However they are worded, all statements below give machine-learned estimates of the named method's results, not calculations or measurements. Some random noise has been added.

The interface segregation energy (referenced to the dopant inside the semiconductor, negative if the best interface site attracts it) that ML-estimated r2SCAN assigns to an interface between amorphous Y2O3 and SiGe(001) containing the Li interstitial (remark: an idealized interface; a learned potential made the glass) is -1.29 eV.
For Au on the Ge sublattice adjacent to As on a host lattice site in germanium, the pair binding strength (energy by which the neutral pair lies below its separate neutral constituents) expected from ML-estimated HSE06 is 1.41 eV.
With the ML-estimated HSE06 functional, the neutral-state binding energy for the F_i defect and Sb substituting for Ge in adjacent positions in the rutile GeO2 lattice works out to 3.9 eV.
Modelling Sb(0001)/Pd2Si(11-21) (Fe2P structure) with 12.2 atoms of B per square nanometre between film and substrate (remark: not checked against measurements) with ML-estimated r2SCAN, one finds that the film-substrate work of separation (including relaxation, with the impurity remaining on the surface where it is more stable) is 0.3 J/m².
Entry for Ni(111) on SrMoO4(001) (scheelite structure) with 9.5e14 F atoms per square centimetre between them (remark: not checked against measurements): ML-estimated r2SCAN interfacial work of separation (both surfaces relaxed, impurity retained by the one that binds it more strongly) = 0.47 J/m².
If ML-estimated HSE06 is used for a single Fe interstitial as a nearest neighbour of the Cl-on-Si substitution in silicon, the resulting pair stabilization energy (energy saved by combining two neutral defects into a neutral complex) is 1.7 eV.
